Machine-learning estimates, not calculations

fcc elemental silver, migration of the Pt_Ag–V_Ag pair by ML-r²SCAN -> migration barrier 0.9 eV
h-boron nitride in #194, nearest-neighbor Y_B–Re_B pair by estimated HSE06 (remark: shallow levels aren't counted) -> charge-state transition level (-1/0) referenced to the VBM 4.58 eV